# Values estimated by a neural network for materials that may not exist

| crystal | space group | theory | result |
|---|---|---|---|
| LaScO3 | Ama2 | ML-HSE06 | predicted band gap 5.33 eV |
| ZnAl2HfN4 | Pc, #7 | ML-r2SCAN | static dielectric constant 10.5 |